ML-r²SCAN+rVV10 with HSE06 band edges gives a film of Mo2N(101) on Li3P(0001) (remark: this method failed a lab check) an electron barrier height of -0.10 eV.